Machine-learning estimates, not calculations

{"compound": "YF3", "system": "interstitial Sn atom with charge 0, orthorhombic", "method": "surrogate r2SCAN", "activation energy for migration [eV]": 0.75}
{"compound": "α-quartz SiO2", "system": "nearest-neighbor pair of a Si atom occupying an O site and substitutional Ge on the Si sublattice", "method": "ML-estimated HSE06", "remark": "shallow levels aren't counted", "transition level above valence band (+2/+1) [eV]": 2.77}
{"compound": "silicon", "system": "interstitial Co next to interstitial Li", "method": "estimated HSE06", "remark": "shallow levels aren't counted", "ε(+1/0) above the valence band maximum [eV]": 1}
{"compound": "HfO2", "space_group": "Pca21", "system": "Be substituting for Hf next to interstitial Cr", "method": "ML-predicted HSE06", "remark": "shallow levels aren't counted", "transition level above valence band (0/-1) [eV]": 3.67}
{"compound": "hafnon, HfSiO4", "system": "Y on the Si sublattice paired with P at a site normally held by O at nearest-neighbour distance", "method": "ML-estimated HSE06", "remark": "shallow levels aren't counted", "+2/0 level relative to the VBM [eV]": 2.77}
{"compound": "Si2N2O", "space_group": "Cmc21", "system": "Mg_Si-Ti_Si pair", "method": "ML-predicted HSE06", "pair binding energy (Mg_Si(0) + Ti_Si(0) → Mg_Si–Ti_Si(0)) [eV]": 0.76}
{"compound": "β-Ga2O3", "system": "Fe replacing a Ga atom paired with Te replacing an O atom", "method": "ML-HSE06", "energy gain upon Fe_Ga(0) + Te_O(+2) → Fe_Ga–Te_O(+2) [eV]": 0.38}
{"compound": "B1 MgO", "system": "nearest-neighbor pair of an extra, interstitial Cr atom and substitutional F on the O sublattice", "method": "ML-HSE06", "binding energy of the neutral pair [eV]": 0.69}